{"compound": "a-Ge32.5Sc1O66.5", "method": "ML-HSE06 hybrid DFT", "remark": "a learned potential made the glass", "estimated E_g (with band tails) [eV]": 4.82}
{"compound": "a-Mg29.7Si9Y6.3O50.6N4.4", "method": "ML-r2SCAN meta-GGA", "remark": "a learned potential made the glass", "estimated E_g (with band tails) [eV]": 3.33}
{"compound": "amorphous Ge42Se23S35", "method": "ML-r2SCAN+D3", "remark": "a learned potential made the glass", "estimated band gap E_g excluding band-tail states [eV]": 1.83}
{"compound": "a-GaGeAsS (atomic ratio Ga:Ge:As:S = 6:10:36:48)", "method": "ML-HSE06 hybrid DFT", "remark": "a learned potential made the glass", "estimated band gap E_g excluding band-tail states [eV]": 2.37}
{"compound": "a-Si20.9Sr17.6Sc2.5O51.4N7.7", "method": "ML-r2SCAN meta-GGA", "remark": "a learned potential made the glass", "estimated E_g (with band tails) [eV]": 3.54}
{"compound": "a-Si25.5Y7.7Al1.7O65.1", "method": "ML-r2SCAN meta-GGA", "remark": "a learned potential made the glass", "estimated E_g (with band tails) [eV]": 4.78}
{"compound": "amorphous As27Ge19Se54", "method": "ML-r2SCAN+D3", "remark": "a learned potential made the glass", "estimated band gap E_g excluding band-tail states [eV]": 1.64}
{"compound": "a-GaSiTeS (atomic ratio Ga:Si:Te:S = 6:8:3:83)", "method": "ML-HSE06 hybrid DFT", "remark": "a learned potential made the glass", "estimated band gap E_g excluding band-tail states [eV]": 2.60}
{"compound": "amorphous Si49Y27La24 oxynitride with 36% N", "method": "ML-HSE06 hybrid DFT", "remark": "a learned potential made the glass", "estimated E_g (with band tails) [eV]": 4.16}
{"compound": "amorphous S59Mg32Al9 oxide", "method": "ML-r2SCAN meta-GGA", "remark": "a learned potential made the glass", "estimated E_g (with band tails) [eV]": 4.37}
{"compound": "a-Si23.3La8.8Y3.2O64.7", "method": "ML-r2SCAN meta-GGA", "remark": "a learned potential made the glass", "estimated E_g (with band tails) [eV]": 4.57}
{"compound": "a-Si34.4Sr2.7Y1.1O38.9N22.9", "method": "ML-r2SCAN meta-GGA", "remark": "a learned potential made the glass", "estimated E_g (with band tails) [eV]": 3.46}
{"compound": "amorphous S16Al18Ga11Te43Se12", "method": "ML-r2SCAN+D3", "remark": "a learned potential made the glass", "estimated band gap E_g excluding band-tail states [eV]": 1.30}
{"compound": "a-Ti15.4Si10.1Y9.4O65.1", "method": "ML-HSE06 hybrid DFT", "remark": "a learned potential made the glass", "estimated E_g (with band tails) [eV]": 4.43}
{"compound": "amorphous Ga75Sc25 oxynitride with 26% N", "method": "ML-HSE06 hybrid DFT", "remark": "a learned potential made the glass", "estimated E_g (with band tails) [eV]": 3.47}
{"compound": "a-Si28.5La5.8O65.7", "method": "ML-r2SCAN meta-GGA", "remark": "a learned potential made the glass", "estimated E_g (with band tails) [eV]": 4.55}
{"compound": "amorphous Si35Al33Y18Ti14 oxide", "method": "ML-HSE06 hybrid DFT", "remark": "a learned potential made the glass", "estimated E_g (with band tails) [eV]": 4.67}
{"compound": "amorphous Si43Hf43La14 oxide", "method": "ML-r2SCAN meta-GGA", "remark": "a learned potential made the glass", "estimated E_g (with band tails) [eV]": 4.39}
{"compound": "a-Si28.5Sc5.8O65.7", "method": "ML-r2SCAN meta-GGA", "remark": "a learned potential made the glass", "estimated E_g (with band tails) [eV]": 4.55}
{"compound": "a-GaSiSbSe (atomic ratio Ga:Si:Sb:Se = 23:10:26:41)", "method": "ML-HSE06 hybrid DFT", "remark": "a learned potential made the glass", "estimated band gap E_g excluding band-tail states [eV]": 1.82}
{"compound": "a-GeSiSe (atomic ratio Ge:Si:Se = 24:19:57)", "method": "ML-r2SCAN+D3", "remark": "a learned potential made the glass", "estimated band gap E_g excluding band-tail states [eV]": 1.85}
{"compound": "a-GeSiSe (atomic ratio Ge:Si:Se = 34:14:52)", "method": "ML-r2SCAN+D3", "remark": "a learned potential made the glass", "estimated band gap E_g excluding band-tail states [eV]": 1.63}
{"compound": "amorphous Ge24Si7Se69", "method": "ML-r2SCAN+D3", "remark": "a learned potential made the glass", "estimated band gap E_g excluding band-tail states [eV]": 1.78}
{"compound": "a-GeSbTe (atomic ratio Ge:Sb:Te = 8:14:78)", "method": "ML-HSE06 hybrid DFT", "remark": "a learned potential made the glass", "estimated band gap E_g excluding band-tail states [eV]": 1.13}